Learned estimates of DFT results for known or invented materials (not first-principles results):

We ran ML-r2SCAN + spin-orbit coupling on C9H9VNO7 in Cc, #9 and found that its spin-splitting energy ΔE (VB) is 0.04 meV. We ran ML-r2SCAN + spin-orbit coupling on ScAgCaF6 in P4_2nm, #102 and found that its spin-splitting energy ΔE (VB) is 1.34 meV.